# Values estimated by a neural network for real and hypothetical materials

ML-r2SCAN gives Au2Co10MgSc3 in P-6m2 a plasma frequency ω_p of 3.35 eV.

ML-r2SCAN predicts that AlPt5 in P-62m has an elastic shear modulus of 54 GPa.

ML-HSE06 gives C18H20N2O6S2 in C2 an estimated band gap E_g of 4.10 eV.

ML-r2SCAN gives LaSi on AlN(0001) a γ_int of 1.67 J/m2.

ML-r²SCAN+rVV10 with HSE06 band edges predicts that tetragonal YSi2(101) on an orthorhombic ZrO2(100) substrate (remark: this method failed a lab check) has an n-type Schottky barrier height of 1.08 eV.

ML-HSE06 predicts that CuK2O12P4 in Cc has a hole effective mass m_h* of 12.7 m0.

ML-r2SCAN predicts that the (041) surface of NbCr2B in Cmcm has a vacuum work function of 4.35 eV.

ML-r²SCAN+rVV10 with HSE06 band edges predicts that hexagonal TaSi2(0001) on a hexagonal CdS(10-10) substrate (remark: this method failed a lab check) has an n-type Schottky barrier height of 0.31 eV.

ML-HSE06 gives Ca2CsI5 in P2_1/c an estimated band gap E_g of 4.75 eV.

ML-r2SCAN predicts that a crystalline Nb3HfC4 gate on a-HfO2 (remark: a learned potential made the glass) has a work of adhesion W_ad for rigid separation of 1.76 J/m2.

ML-r2SCAN gives GaLaO3 (001) in C2/m a surface energy γ of 0.96 J/m2.

ML-r²SCAN+rVV10 predicts that Ir2SbSn in P-6m2 has an estimated band gap E_g of 0.00 eV.

ML-r²SCAN with HSE06 band edges predicts that the interface between Yb and CdSe(000-1) (remark: this method failed a lab check) has an n-type Schottky barrier height of -0.46 eV.

ML-r²SCAN with hybrid band edges gives amorphous Ta0.8Hf0.2O2.4 on AlGaAs2 (remark: a learned potential made the glass; this method failed a lab check) an electron barrier from AlGaAs2 into Ta0.8Hf0.2O2.4 of 0.52 eV.

ML-r2SCAN predicts that AlCu7 in Fm-3m has an elastic shear modulus of 54 GPa.

ML-r2SCAN gives Al2CoCuRhTi2 in Pnnm an E_f of -0.58 eV atom⁻¹.